formula, method, result
Pmc21 ScAlN2(010) [wurtzite (10-10)] on P42/nmc HfO2(101), ML-r²SCAN+rVV10 with HSE06 band edges, valence band lineup (ScAlN2 measured from HfO2) 2.10 eV
ZnO (11-20)/CsAu (100) junction, ML-r²SCAN+rVV10 with HSE06 band edges, valence band lineup (ZnO measured from CsAu) -1.53 eV
"hexagonal MoS2 (0001)/BaCu2O2 (001) junction, lattice match 2", ML-r²SCAN+rVV10 with HSE06 band edges, valence band lineup (MoS2 measured from BaCu2O2) -0.28 eV
GaP (110)/KCl (110) junction, ML-r²SCAN+rVV10 with HSE06 band edges, valence band lineup (GaP measured from KCl) 3.30 eV